## hexagonal GeSi2N4 in P6_3/m
ML-r2SCAN results
vibrational Helmholtz energy A_vib at 200 K: 103.1 meV/atom

## monoclinic Pd8ZnLaSe5 in P2_1/m
ML-r2SCAN results
vibrational Helmholtz energy A_vib at 200 K: -8.3 meV/atom

## triclinic AgPS4 in P-1
ML-r2SCAN results
vibrational Helmholtz energy A_vib at 200 K: 20.9 meV/atom

## orthorhombic BeMgCs2As2 in Ibam
ML-r²SCAN+rVV10 results
vibrational Helmholtz energy A_vib at 200 K: 0.3 meV/atom

## orthorhombic In5As3S3 in Pmm2
ML-r²SCAN+rVV10 results
vibrational Helmholtz energy A_vib at 200 K: 0.9 meV/atom

## triclinic Tc4Ta3YN16 in P-1
ML-r²SCAN+U results
vibrational Helmholtz energy A_vib at 200 K: 70.8 meV/atom

## Ca3Al2Si3O12 in Ia-3d
ML-r2SCAN results
vibrational Helmholtz energy A_vib at 200 K: 83.4 meV/atom

## cubic magnesium selenide (MgSe) in Fm-3m
ML-r2SCAN results
vibrational Helmholtz energy A_vib at 200 K: 8.8 meV/atom

## rhombohedral Ba2MgB2O6 in R-3m
ML-r2SCAN results
vibrational Helmholtz energy A_vib at 200 K: 73.5 meV/atom

## tetragonal La2AcBC2S9 in P-4
ML-r2SCAN results
vibrational Helmholtz energy A_vib at 200 K: 34.6 meV/atom

## orthorhombic LiCs2PO4 in Cmc2_1
ML-r2SCAN results
vibrational Helmholtz energy A_vib at 200 K: 50.3 meV/atom

## VSi19CN29H10 in P2/m
ML-r2SCAN results
vibrational Helmholtz energy A_vib at 200 K: 144.5 meV/atom

## trigonal Ce2N2Te in P-3m1
ML-r2SCAN results
vibrational Helmholtz energy A_vib at 200 K: 22.6 meV/atom

## monoclinic ScPdZnO4 in C2/c
ML-r2SCAN results
vibrational Helmholtz energy A_vib at 200 K: 53.9 meV/atom

## cubic TlFrCl3 in Fm-3m
ML-r²SCAN+rVV10 results
vibrational Helmholtz energy A_vib at 200 K: -31.8 meV/atom

## RhTa8C4S8 in P63mc
ML-r2SCAN results
vibrational Helmholtz energy A_vib at 200 K: 39.7 meV/atom

## trigonal ScCuYSi2 in P3m1
ML-r2SCAN results
vibrational Helmholtz energy A_vib at 200 K: 21.1 meV/atom

## monoclinic GaGe3C3N in Pm
ML-r2SCAN results
vibrational Helmholtz energy A_vib at 200 K: 78.2 meV/atom

## hexagonal MnSr3O3 in P6_3/m
ML-r2SCAN results
vibrational Helmholtz energy A_vib at 200 K: 22.4 meV/atom

## rhombohedral V4SnCd6O18 in R-3m
ML-r2SCAN results
vibrational Helmholtz energy A_vib at 200 K: 50.3 meV/atom

## Sr3NiO4 in R-3
ML-r²SCAN+U results
vibrational Helmholtz energy A_vib at 200 K: 31.2 meV/atom

## rhombohedral TaBiCa2O6 in R3
ML-r2SCAN results
vibrational Helmholtz energy A_vib at 200 K: 42.5 meV/atom

## monoclinic NiCuGa2Sc2O8 in C2/c
ML-r²SCAN+U results
vibrational Helmholtz energy A_vib at 200 K: 59.4 meV/atom

## rhombohedral Cu2PtIr in R-3m
ML-r2SCAN results
vibrational Helmholtz energy A_vib at 200 K: 3.3 meV/atom

## tetragonal MgBiO2F in P4mm
ML-r²SCAN+rVV10 results
vibrational Helmholtz energy A_vib at 200 K: 43.5 meV/atom

## La11Y5O24 in C2
ML-r2SCAN results
vibrational Helmholtz energy A_vib at 200 K: 36.8 meV/atom

## Ag2GaAlSe4 in I-4
ML-r²SCAN+rVV10 results
vibrational Helmholtz energy A_vib at 200 K: -3.7 meV/atom

## orthorhombic CdDyCsSe3 in Cmcm
ML-r²SCAN+rVV10 results
vibrational Helmholtz energy A_vib at 200 K: -17.2 meV/atom

## cubic iron trialuminide (FeAl3) in Pm-3m
ML-r2SCAN results
vibrational Helmholtz energy A_vib at 200 K: 37.9 meV/atom

## tetragonal TcNaTe4 in I4_1/a
ML-r2SCAN results
vibrational Helmholtz energy A_vib at 200 K: -19.5 meV/atom

## CoIn in P6/mmm
ML-r2SCAN results
vibrational Helmholtz energy A_vib at 200 K: 1.3 meV/atom

## orthorhombic In2Li2S5 in Cmcm
ML-r2SCAN results
vibrational Helmholtz energy A_vib at 200 K: 19.1 meV/atom